Machine-learning estimates, not calculations

A complex of lutetium in place of one aluminum atom and an aluminum interstitial in theta-Al2O3 was studied in estimated HSE06 (remark: shallow levels aren't counted), where its (+3/+2) level measured from the valence band maximum equals 4.49 eV.